# Machine-learning estimates for materials that may not exist

At the ML-r²SCAN, quasi-harmonic to first order level, Nd₆WO₁₂ [R-3, no. 148] shows a mean linear thermal expansion at 300 K by r2SCAN of 8.3 10⁻⁶/K.